Estimates for ideal, clean interfaces

| Formula | Functional | Remark | Result |
|---|---|---|---|
| SrZnF4 (101)/SrH2 (011) interface | surrogate r2SCAN+rVV10 | - | work of separation per unit area 1.49 J/m2 |
| TiB2 (0001)/YNi2 (111) interface | surrogate r2SCAN+rVV10 | - | work of separation per unit area 5.46 J/m2 |
| V2AlC (0001)/ZrGe2 (021) interface | surrogate r2SCAN+rVV10 | - | work of separation per unit area 3.94 J/m2 |
| hexagonal La (0001)/PdGa (110) interface | surrogate r2SCAN+rVV10 | - | work of separation per unit area 2.93 J/m2 |
| MoB (001)/PbSe (111) interface | surrogate r2SCAN+rVV10 | this method failed a lab check: work of separation | work of separation per unit area 0.77 J/m2 |
| ZnAl2Se4 (100)/SrTiO3 (100) interface | surrogate r2SCAN+rVV10 | - | work of separation per unit area 0.4 J/m2 |
| TaSb2 (001)/V2C (110) interface | surrogate r2SCAN+rVV10 | - | work of separation per unit area 4.13 J/m2 |
| Nb (100)/ScAlO3 (100) interface | surrogate r2SCAN+rVV10 | this method failed a lab check: work of separation | work of separation per unit area 2.13 J/m2 |
| TiC (100)/Mo3Ga (100) interface | surrogate r2SCAN+rVV10 | - | work of separation per unit area 3.11 J/m2 |
| NiAl (110)/V3Ge (110) interface | surrogate r2SCAN+rVV10 | - | work of separation per unit area 4.39 J/m2 |
| ZrB2 (0001)/ErMg (100) interface | surrogate r2SCAN+rVV10 | - | work of separation per unit area 4.47 J/m2 |
| PdAs2 (111)/LiGa (111) interface | surrogate r2SCAN+rVV10 | - | work of separation per unit area 2.01 J/m2 |
| R-3m RbSmO2(10-14) on Fm-3m KCl(110) | surrogate r2SCAN+rVV10 | - | work of separation per unit area 0.4 J/m2 |
| Sr-terminated SrZrO3 (010) (orthorhombic perovskite type) with a Cu (111) overlayer | surrogate r2SCAN+rVV10 | this method failed a lab check: a work of adhesion's change between two substrates | interface separation energy 1.17 J/m2 |
| Er (10-10)/CdBr2 (0001) interface | surrogate r2SCAN+rVV10 | this method failed a lab check: work of separation | work of separation per unit area 1.66 J/m2 |
| Ru (0001)/MoP2 (111) interface | surrogate r2SCAN+rVV10 | - | work of separation per unit area 3.88 J/m2 |
| C2/m Pt3Si(110) on P63/mmc Sc2O2S(0001) | surrogate r2SCAN+rVV10 | this method failed a lab check: work of separation | work of separation per unit area 0.99 J/m2 |
| P63/mmc Pt2Si3(0001) on Pnma ZrPtGe(101) | surrogate r2SCAN+rVV10 | - | work of separation per unit area 2.75 J/m2 |
| TaNi2 (001)/Y2BiO2 (103) interface | surrogate r2SCAN+rVV10 | - | work of separation per unit area 2.39 J/m2 |
| CaO (100)/SrCl2 (110) interface | surrogate r2SCAN+rVV10 | - | work of separation per unit area 0.6 J/m2 |
| C2 Ni5Ge3(100) on P21/c TaON(11-1) | surrogate r2SCAN+rVV10 | this method failed a lab check: work of separation | work of separation per unit area 1.82 J/m2 |
| LuPd (111)/NbSe2 (0001) interface | surrogate r2SCAN+rVV10 | - | work of separation per unit area 2.26 J/m2 |
| TaB (001)/BaZrO3 (100) interface | surrogate r2SCAN+rVV10 | this method failed a lab check: work of separation | work of separation per unit area 2.56 J/m2 |
| I4/mcm Zr2Ni(211) on P63/mmc Ti2GaN(0001) | surrogate r2SCAN+rVV10 | - | work of separation per unit area 4.09 J/m2 |